Estimates from a network trained on simulations for real and hypothetical materials (not simulated directly):

orthorhombic CaSO4(100) deposited on cubic CdTe(111)B was studied in ML-r2SCAN+rVV10, where its interface dipole Δ equals -0.46 eV.
Pm-3m TiRu(100) on P-3m1 Sm2O2S(01-11) was studied in ML-r2SCAN+rVV10, where its interface dipole Δ equals 1.03 eV.
Within ML-r2SCAN+rVV10, hexagonal Tm(0001) deposited on tetragonal BaMoO4(001) is found to have an interface dipole Δ of 0.53 eV.
orthorhombic SrHfO3(010) deposited on cubic KTaO3(100) was studied in ML-r2SCAN+rVV10, where its interface dipole Δ equals 1.50 eV.
Within ML-r2SCAN+rVV10, cubic ScNi2(111) deposited on trigonal SrZn2As2(0001) is found to have an interface dipole Δ of 0.06 eV.
Within ML-r2SCAN+rVV10, orthorhombic Sr3Sn2O7(100) deposited on orthorhombic PbZrO3(001) is found to have an interface dipole Δ of -1.47 eV.
cubic LaS(100) deposited on monoclinic Ta2O5(100) was studied in ML-r2SCAN+rVV10, where its interface dipole Δ equals -2.32 eV.
Fm-3m BaO(100) on I4/mmm Ba2ZnSb2(001) was studied in ML-r2SCAN+rVV10, where its interface dipole Δ equals -1.27 eV.